Machine-learning estimates, not calculations

crystal & functional & remark & result \\
\hline
I4/mmm Mn2Au(001) on P4/nmm PrSF(001) & surrogate r2SCAN+rVV10 & this method failed a lab check: work of separation & work of separation per unit area 1.43 J m-2 \\
Pm-3m TiTc(100)/C2/m Ti$_{8}$Se$_{3}$(20-1) junction & surrogate r2SCAN+rVV10 & - & work of separation per unit area 5.76 J m-2 \\
Pm-3m Pd$_{3}$Sn(100)/Pm-3m CsPbCl$_{3}$(100) junction & surrogate r2SCAN+rVV10 & this method failed a lab check: work of separation & work of separation per unit area 0.96 J m-2 \\
P63/mmc PdTe(0001) on Pnma Ni2Si(001) & surrogate r2SCAN+rVV10 & - & work of separation per unit area 2.95 J m-2 \\
P2$_{1}$/m TaSe$_{3}$(001)/P6$_{3}$/mmc Be(0001) junction & surrogate r2SCAN+rVV10 & - & work of separation per unit area 0.52 J m-2 \\
Fm-3m Al(100) on Pm-3m ZrIr3(110) & surrogate r2SCAN+rVV10 & - & work of separation per unit area 5.51 J m-2 \\
P4$_{2}$/mnm MoO$_{2}$(001)/R-3m BaTiF$_{6}$(01-12) junction & surrogate r2SCAN+rVV10 & this method failed a lab check: work of separation & work of separation per unit area 0.9 J m-2 \\
P42/mnm RuO2(100) on P6/mmm VB2(10-12) & surrogate r2SCAN+rVV10 & - & work of separation per unit area 3.7 J m-2 \\
Mg(0001) on HfSi2(101) (C49 structure) & surrogate r2SCAN+rVV10 & this method has passed no lab check, and failed one on pairs that react & interface separation energy 1.79 J m-2 \\
Im-3 CoSb$_{3}$(110)/F-43m ScAuSn(110) junction & surrogate r2SCAN+rVV10 & - & work of separation per unit area 2.2 J m-2 \\
Pm-3m SmRh(110)/I4/mmm Cs$_{2}$HgO$_{2}$(001) junction & surrogate r2SCAN+rVV10 & this method failed a lab check: work of separation & work of separation per unit area 1.03 J m-2 \\
P6$_{3}$mc MoN(10-10)/P4$_{2}$/ncm AuBr(001) junction & surrogate r2SCAN+rVV10 & this method failed a lab check: work of separation & work of separation per unit area 0.7 J m-2 \\
Im-3m Ta(100)/I4$_{1}$md NbP(101) junction & surrogate r2SCAN+rVV10 & - & work of separation per unit area 4.6 J m-2 \\
P-6m2 MoP(10-11)/P6$_{4}$22 TaSi$_{2}$(0001) junction & surrogate r2SCAN+rVV10 & - & work of separation per unit area 4.3 J m-2 \\
Pm-3m Ti$_{3}$AlC(110)/Pbcn Mo$_{2}$C(010) junction & surrogate r2SCAN+rVV10 & - & work of separation per unit area 4.91 J m-2 \\
Pm-3m K3AuO(110) on R-3m RbYS2(10-14) & surrogate r2SCAN+rVV10 & - & work of separation per unit area 0.33 J m-2 \\
C2/m TaTe$_{2}$(20-1)/P-31c Ti$_{3}$O(10-11) junction & surrogate r2SCAN+rVV10 & - & work of separation per unit area 1.96 J m-2 \\
Cmcm TiSi$_{2}$(010)/P2$_{1}$/c TaON(100) junction & surrogate r2SCAN+rVV10 & this method failed a lab check: work of separation & work of separation per unit area 2.25 J m-2 \\
Pa-3 PdSb2(110) on Cmcm YBO3(100) & surrogate r2SCAN+rVV10 & this method failed a lab check: work of separation & work of separation per unit area 0.91 J m-2 \\
P63mc Ru7B3(10-10) on Pbca ZnAs(100) & surrogate r2SCAN+rVV10 & this method failed a lab check: work of separation & work of separation per unit area 2.49 J m-2 \\
Ru(0001) on CrB-structured TaB(101) & surrogate r2SCAN+rVV10 & this method has passed no lab check, and failed one on pairs that react & interface separation energy 4.63 J m-2 \\
P4$_{1}$2$_{1}$2 Ti$_{5}$Si$_{4}$(001)/P2$_{1}$2$_{1}$2$_{1}$ KAs(001) junction & surrogate r2SCAN+rVV10 & this method failed a lab check: work of separation & work of separation per unit area 1.09 J m-2 \\
CuPd(110) on rutile-structured OsO$_{2}$(101) & surrogate r2SCAN+rVV10 & this method has passed no lab check, and failed one on pairs that react & interface separation energy 1.99 J m-2 \\
P4/mmm MnIr(110) on Pm-3m PdCu3(110) & surrogate r2SCAN+rVV10 & - & work of separation per unit area 3.77 J m-2 \\